Approximate values from a learned model for materials that may not exist

At the ML-r²SCAN+rVV10 level, Pnma SnS(100) on Fm-3m Cu(110) (remark: this method failed a lab check) shows a W_sep of 1.4 J m-2. According to ML-r²SCAN+rVV10, Ta(110) (Im-3m) with a SrZnF4(001) (I4_1/a) overlayer (remark: this method failed a lab check) has a W_sep of 1.9 J m-2. According to ML-r²SCAN+rVV10, Ag2BaGeS4(001) (I-42m) with a SrO2(001) (I4/mmm) overlayer (remark: this method failed a lab check) has a W_sep of 0.4 J m-2. At the ML-r²SCAN+rVV10 level, Fm-3m NiSi2(111) on P42/mnm MgF2(110) (remark: this method failed a lab check) shows a W_sep of 0.4 J m-2. At the ML-r²SCAN+rVV10 level, MgAl2Se4(0001) (R-3m) with a ZnF2(100) (P4_2/mnm) overlayer, coincidence cell 2 (remark: this method failed a lab check) shows a W_sep of 0.2 J m-2. At the ML-r²SCAN+rVV10 level, Ca2Ge(011) (Pnma) with a TiO2(101) (I4_1/amd) overlayer (remark: this method failed a lab check) shows a W_sep of 1.8 J m-2. At the ML-r²SCAN+rVV10 level, LiO(10-10) (P6_3/mmc) with a CaF2(110) (Fm-3m) overlayer, coincidence cell 3 (remark: this method failed a lab check) shows a W_sep of 0.7 J m-2. According to ML-r²SCAN+rVV10, P-6m2 MoC(11-20) on P-43m Cu3TaTe4(100) (remark: this method failed a lab check) has a W_sep of 1.5 J m-2. At the ML-r²SCAN+rVV10 level, CaF2(110) (Fm-3m) with a Bi2MgO6(101) (P4_2/mnm) overlayer (remark: this method failed a lab check) shows a W_sep of 0.8 J m-2. At the ML-r²SCAN+rVV10 level, WC(10-10) (P-6m2) with a Gd2BiO2(103) (I4/mmm) overlayer (remark: this method failed a lab check) shows a W_sep of 1.9 J m-2. According to ML-r²SCAN+rVV10, ScAlN2(100) (Pmc2_1) [wurtzite (11-20)] with a Co(110) (Fm-3m) overlayer (remark: this method failed a lab check) has a W_sep of 2.5 J m-2. According to ML-r²SCAN+rVV10, SrIn2P2(0001) (P6_3/mmc) with a ZnAs(100) (Pbca) overlayer (remark: this method failed a lab check) has a W_sep of 1.4 J m-2. According to ML-r²SCAN+rVV10, GeO2(100) (P4_2/mnm) with a Pt2Si(112) (I4/mmm) overlayer (remark: this method failed a lab check) has a W_sep of 0.8 J m-2. According to ML-r²SCAN+rVV10, LiAlGe(100) (F-43m) with a CoO(100) (Fm-3m) overlayer (remark: this method failed a lab check) has a W_sep of 1.3 J m-2. At the ML-r²SCAN+rVV10 level, CaP2S6(11-20) (P-31m) with a KCl(110) (Fm-3m) overlayer (remark: this method failed a lab check) shows a W_sep of 0.3 J m-2. According to ML-r²SCAN+rVV10, CuAlTe2(110) (I-42d) with a LaPd3(100) (Pm-3m) overlayer (remark: this method failed a lab check) has a W_sep of 2.0 J m-2.